Properties predicted by machine learning for real and hypothetical materials (not calculations)

Q: What does ML-r2SCAN give for a (010)-oriented surface of ZnPb2Mg8 (C2/m)?
A: The tensile surface stress averaged over directions is 0.86 N/m.

Task: estimate the ML-r2SCAN result for a (021)-oriented surface of Fe7VSiB8 (P2).
Answer: tensile surface stress averaged over directions 3.60 N/m

Q: What does ML-r2SCAN give for a (10-11)-oriented surface of AlPt2Y (P63/mmc)?
A: The tensile surface stress averaged over directions is 0.94 N/m.

Task: estimate the ML-r2SCAN result for a (021)-oriented surface of Ca2Co (Cmcm).
Answer: tensile surface stress averaged over directions 0.43 N/m

Q: What does ML-r2SCAN give for a (001)-oriented surface of Sc3AsS2 (Immm)?
A: The tensile surface stress averaged over directions is 1.18 N/m.

Task: estimate the ML-r2SCAN result for a (010)-oriented surface of Sn4Pd3 (C2/m).
Answer: tensile surface stress averaged over directions 0.69 N/m

Q: What does ML-r2SCAN+rVV10 give for a (041)-oriented surface of ZrBa3Te4 (Cmmm)?
A: The tensile surface stress averaged over directions is 0.60 N/m.

Q: What does ML-r2SCAN give for the (170) surface of LuPtB3 (Cmcm)?
A: The tensile surface stress averaged over directions is 2.52 N/m.